All values below are estimates from a machine-learned model of what the named method would give, not calculations or measurements. Some random noise has been added.

Within the ML-r2SCAN+rVV10 approximation, the relaxed separation energy per unit area for corundum-type In2O3(0001) covered first with Cr at 1/2 monolayer coverage and then with Cu(111) (remark: this method failed a lab check: a work of adhesion's change between two substrates) takes the value about 2.8 J/m2.
We consider substitutional As on the N site immediately neighbouring a single C atom replacing N in β-Si3N4, for which the ML-HSE06 neutral-state binding energy is 1.1 eV.
For P substituting for Se immediately neighbouring the Sc_Mo substitutional defect in monolayer MoSe2, we find the ML-HSE06 association energy (energy released on pairing, with all species neutral) to be 0.8 eV.
ML-r2SCAN puts the segregation energy (best interface site versus semiconductor bulk, negative values favour pile-up) for Ti at an interstitial site at the YRh5 (relaxed from COD 1523668)/Si(110) interface (remark: an idealized interface) at -2.2 eV.
The ML-r2SCAN prediction for the impurity-modified work of separation of rutile-type MgF2(101) coated with Pt3Sn(111), with N at 0.12 monolayer coverage at the boundary (remark: not checked against measurements) is about 0.2 J/m2.
In the case of the nearest-neighbour configuration of a single Cu atom replacing La and O at an interstitial site in hexagonal La2O3, the pair stabilization energy (energy saved by combining two neutral defects into a neutral complex) from ML-HSE06 is -0.47 eV.
The value we adopt for the ML-HSE06 binding energy of the C_i defect directly beside S occupying one O site in bixbyite In2O3 (remark: all defects neutral) is about -0.4 eV.
Density functional theory with ML-r2SCAN puts the bulk-to-interface transfer energy (dopant energy at the best interface site minus that in the semiconductor) for Na on Si(001) with interstitial Sc at the interface (remark: an idealized interface) at about -1.8 eV.
The ML-HSE06 number for the defect binding energy (pair and separate parts all uncharged, positive means bound) of SiGe, ordered as zinc blende (the real alloy is random) with the Pt_i defect sitting right next to a single F atom replacing Si is 2.8 eV.
In this work, the binding energy (energy released when two neutral defects form a neutral pair) for C substituting for Ge next to the Ru interstitial in germanium at the ML-HSE06 level is 0.5 eV.
What does ML-HSE06 give for the pair binding energy (neutral charge states, negative if unbound) of Y occupying one Ge site next to Cr occupying one Ge site in SiGe, ordered as zinc blende (the real alloy is random)? 1.3 eV.
Evaluating the defect binding energy (pair and separate parts all uncharged, positive means bound) for a defect pair in 4H-SiC with H occupying one C site next to Sb occupying one C site with ML-HSE06 gives 3.62 eV.
Density functional theory with ML-r2SCAN puts the relaxed interfacial work of separation for CuZn(110) on N-ended tungsten carbide-type TaN(0001) with Al at 14.1 atoms per nm² where the two meet (remark: not checked against measurements) at about 2.63 J/m2.
The ML-HSE06 value of the complex binding energy (sum of the two neutral formation energies minus that of the neutral pair) for Pt occupying one Si site with P at a site normally held by Ge as its nearest neighbour in SiGe (F-43m) is 1.8 eV.
